# Surrogate-model predictions (not simulated directly)

1. silver containing dissolved bromine at 850 kelvin: ML-r²SCAN grain boundary segregation free energy -0.49 eV
2. MgBe3O4 (space group C2/m): ML-r²SCAN shear modulus of elasticity 129 GPa